Crystal & Functional & Remark & Result \\
\hline
interface of β-AlGaO3 with β-Al0.75In0.5Ga0.75O3 (substrate: β-Al0.5Ga1.5O3(001)) & an ML model of a dielectric-dependent hybrid+SOC & this method failed a lab check & valence band lineup (β-AlGaO3 measured from β-Al0.75In0.5Ga0.75O3) -0.31 eV \\
interface of CaTixGe1−xO3 (x = 0.75) with SrHfxTi1−xO3 (x = 0.5) (substrate: KNb0.5Sb0.5O3(001)) & an ML model of a dielectric-dependent hybrid+SOC & this method failed a lab check & valence band lineup (CaTi0.75Ge0.25O3 measured from SrHf0.5Ti0.5O3) 0.23 eV \\
interface of PbTiO3 with K0.5Ag0.5Ta0.5Sb0.5O3 (substrate: BiSc0.75Lu0.25O3(001)) & an ML model of a dielectric-dependent hybrid+SOC & this method failed a lab check & valence band lineup (PbTiO3 measured from K0.5Ag0.5Ta0.5Sb0.5O3) 1.14 eV \\
interface of β-Al0.5In0.25Ga1.25O3 with β-AlxIn1−xGaO3 (x = 0.5) (substrate: β-Al2O3(−201)) & an ML model of a dielectric-dependent hybrid+SOC & this method failed a lab check & valence band lineup (β-Al0.5In0.25Ga1.25O3 measured from β-Al0.5In0.5GaO3) -0.27 eV \\
interface of β-Al0.75In0.5Ga0.75O3 with β-Al1.25In0.5Ga0.25O3 (substrate: β-Al1.25In0.5Ga0.25O3(010)) & an ML model of a dielectric-dependent hybrid+SOC & this method failed a lab check & valence band lineup (β-Al0.75In0.5Ga0.75O3 measured from β-Al1.25In0.5Ga0.25O3) 0.19 eV \\
interface of PbSnO3 with BaGeO3 (substrate: KTaO3(001)) & an ML model of a dielectric-dependent hybrid+SOC & this method failed a lab check & valence band lineup (PbSnO3 measured from BaGeO3) 0.37 eV \\
La0.5Bi0.5ScO3/SrHf0.25Sn0.75O3 on BaTiO3(001) & an ML model of a dielectric-dependent hybrid+SOC & this method failed a lab check & valence band lineup (La0.5Bi0.5ScO3 measured from SrHf0.25Sn0.75O3) 1.52 eV \\
interface of CaxPb1−xTiO3 (x = 0.5) with KTaxNb1−xO3 (x = 0.75) (substrate: Ca0.5Pb0.5Zr0.75Ti0.25O3(001)) & an ML model of a dielectric-dependent hybrid+SOC & this method failed a lab check & valence band lineup (Ca0.5Pb0.5TiO3 measured from KTa0.75Nb0.25O3) 1.18 eV \\
interface of β-(InxGa1−x)2O3 (x = 0.25) with β-Al0.25In0.5Y1.25O3 (substrate: β-AlGaO3(−201)) & an ML model of a dielectric-dependent hybrid+SOC & this method failed a lab check & valence band lineup (β-In0.5Ga1.5O3 measured from β-Al0.25In0.5Y1.25O3) 0.05 eV \\
interface of BaxPb1−xTiO3 (x = 0.5) with SrxCa1−xZrO3 (x = 0.5) (substrate: KTa0.5Sb0.5O3(001)) & an ML model of a dielectric-dependent hybrid+SOC & this method failed a lab check & valence band lineup (Ba0.5Pb0.5TiO3 measured from Sr0.5Ca0.5ZrO3) 1.35 eV \\
interface of LaxBi1−xScO3 (x = 0.5) with LaAlxLu1−xO3 (x = 0.5) (substrate: BiGa0.75Sc0.25O3(001)) & an ML model of a dielectric-dependent hybrid+SOC & this method failed a lab check & valence band lineup (La0.5Bi0.5ScO3 measured from LaAl0.5Lu0.5O3) 0.66 eV \\
interface of BaSnxHf1−xO3 (x = 0.5) with BiLuO3 (substrate: KTaO3(001)) & an ML model of a dielectric-dependent hybrid+SOC & this method failed a lab check & valence band lineup (BaSn0.5Hf0.5O3 measured from BiLuO3) -1.58 eV \\